{"compound": "amorphous Si45In42Zn13 oxide", "method": "ML-r2SCAN+rVV10", "remark": "a learned potential made the glass", "formation energy relative to the pure elements [eV/atom]": -2.33}
{"compound": "CrHg2", "space_group": "#62", "method": "ML-r²SCAN", "plasma energy [eV]": 3.78}
{"compound": "BaSnO3/BaxCa1−xTiO3 (x = 0.5) heterostructure, coherently strained to (001)-oriented SrZr0.75Sn0.25O3", "method": "an ML model of a dielectric-dependent hybrid with spin–orbit coupling", "remark": "this method failed a lab check", "band offset VBM(BaSnO3) − VBM(Ba0.5Ca0.5TiO3) [eV]": -0.81}
{"compound": "AgCuCdGeSe4", "space_group": "I-4", "system": "Co on Ge's site", "method": "ML-r2SCAN+rVV10 with HSE06 band edges", "remark": "further charges may be stable", "(1−/0) level relative to the valence band maximum [eV]": 0.34}
{"compound": "Li10RhCuPd8Sb12", "space_group": "F-43m", "method": "ML-r2SCAN+rVV10", "incompressibility [GPa]": 84}
{"compound": "B16N16O6Ti3", "space_group": "#147", "method": "ML-r²SCAN", "remark": "without LO-TO splitting", "highest-frequency Γ mode without LO–TO splitting [cm-1]": 1426}
{"compound": "Hg2OSc2Y2", "space_group": "#139", "method": "ML-r2SCAN+rVV10", "shear modulus G [GPa]": 50}
{"compound": "CaInAlSiO6", "space_group": "P21/c", "system": "(011) surface", "method": "ML-r²SCAN", "ionization potential [eV]": 6.18}
{"compound": "Si2GePd3S9", "space_group": "P21/c", "method": "ML-r²SCAN", "ε∞ (r2SCAN)": 6.48}
{"compound": "Cu6Ga4LaO24Rh4Sc", "space_group": "#10", "method": "ML-HSE", "predicted electronic band gap [eV]": 0.69}
{"compound": "PbSnO3/K0.5Ag0.5Ta0.25Nb0.75O3 heterostructure, coherently strained to (001)-oriented NdGaO3", "method": "an ML model of a dielectric-dependent hybrid with spin–orbit coupling", "remark": "this method failed a lab check", "band offset VBM(PbSnO3) − VBM(K0.5Ag0.5Ta0.25Nb0.75O3) [eV]": 0.11}
{"compound": "BaIn2O4", "space_group": "#11", "system": "C_{O} center", "method": "ML-r2SCAN with HSE06 band edges", "remark": "further charges may be stable", "(1−/0) level relative to the valence band maximum [eV]": 2.77}
{"compound": "AlMgO4Pt", "space_group": "#74", "method": "ML-r2SCAN+U", "formation energy [eV/atom]": -2.25}
{"compound": "Ag(001) coating on HfSi2(111)", "method": "ML-r2SCAN+rVV10", "remark": "this method failed a lab check", "work of separation [J m-2]": 1.91}
{"compound": "Cs3InO3", "space_group": "#12", "method": "ML-r2SCAN+rVV10", "hole effective mass mh* [m_e]": 9.3}
{"compound": "Hf3Sc5(001) surface", "space_group": "#25", "method": "ML-r²SCAN", "vacuum work function [eV]": 3.38}
{"compound": "PbSnO3/LaAlxY1−xO3 (x = 0.75) heterostructure, coherently strained to (001)-oriented KTaO3", "method": "an ML model of a dielectric-dependent hybrid with spin–orbit coupling", "remark": "this method failed a lab check", "band offset CBM(LaAl0.75Y0.25O3) − CBM(PbSnO3) [eV]": 2.58}
{"compound": "ZnxCd1−xSe (x = 0.1875)/Al0.5Ga0.5As0.4375Sb0.5625 heterostructure, coherently strained to (110)-oriented InP", "method": "ML-HSE06 with spin–orbit coupling", "remark": "this method failed a lab check", "band offset VBM(Zn0.1875Cd0.8125Se) − VBM(Al0.5Ga0.5As0.4375Sb0.5625) [eV]": -1.09}
{"compound": "CuGaIr(101) surface", "space_group": "#63", "method": "ML-r²SCAN", "vacuum work function [eV]": 4.84}
{"compound": "K8CaMg14Cd14Sb22", "space_group": "P21/c", "method": "ML-r2SCAN+rVV10", "hole effective mass mh* [m_e]": 0.50}
{"compound": "melt-quenched amorphous strontium gallium oxide (Ga/(Sr+Ga) = 0.48)", "method": "ML-r²SCAN", "remark": "a learned potential made the glass", "energy of formation (E_form) [eV/atom]": -2.66}
{"compound": "PPtTb(001) surface", "space_group": "#6", "method": "ML-r²SCAN", "surface energy γ [J m-2]": 1.48}
{"compound": "LuBr3", "space_group": "R-3m", "system": "at 300 K", "method": "ML-r2SCAN+rVV10", "phonon thermal conductivity of the isotopically pure crystal [W/m-K]": 1.05}
{"compound": "RbNH2SO3", "space_group": "Pbca", "system": "(010) surface", "method": "ML-r²SCAN", "surface energy γ [J m-2]": 0.20}